{"compound": "amorphous Sb53As47 oxide", "method": "an ML model of a learned potential", "mass density [g/cm³]": 4.10}
{"compound": "Zr24U16Cu5", "space_group": "P-3m1, No. 164", "method": "ML-DFT (r2SCAN)", "predicted band gap E_g [eV]": 0.00}